Crystal  Space group  Case  Functional  Result
CsSbO3  P21/c  at 300 K  ML-DFT (r2SCAN)  ω at 50% κph accumulation 46.0 1/cm
SrMg3Sn3  R-3m  -  ML-DFT (r2SCAN)  R(650 nm) 46.0 %
tetragonal MgPtNbO6  P4_2nm, no. 102  -  ML-DFT (r2SCAN)  vibrational contribution to the free energy at 50 K 70.0 meV per atom
monoclinic RhAg2Zn4  P2/m, no. 10  -  ML-DFT (r2SCAN)  lowest of the three principal unscreened plasma energies 5.07 eV
monoclinic C8F4Ce2S6  P2_1/c, no. 14  -  ML-r²SCAN+rVV10 shifted to the HSE06 gap  direct absorption coefficient at 589 nm 3.7 per μm
orthorhombic La2MnO4  Cmce, no. 64  -  ML-DFT (r2SCAN)  mean vibrational frequency 258 1/cm
CaVFe3Ge7Rh2  P-42m  -  ML-DFT (r2SCAN)  lowest Drude plasma frequency 1.01 eV
monoclinic Ti4NbCu  C2/m, no. 12  -  ML-DFT (r2SCAN)  ε1 at 633 nm -5.9
rhombohedral Ca2Pd3In2  R-3m, no. 166  -  ML-DFT (r2SCAN)  ε″ (interband, 1 eV) 29.2
K5AgGeS11  P-42m  -  ML-r²SCAN+rVV10 shifted to the HSE06 gap  Δn at 589 nm 0.162
Ca2AlB6IrPt15  P4/mmm  -  ML-DFT (r2SCAN)  volume dependence of the magnetic moment, ∂ln m/∂ln V 3.34
ScCu2Zn  P4/mmm  -  ML-DFT (r2SCAN)  lowest of the three principal unscreened plasma energies 5.29 eV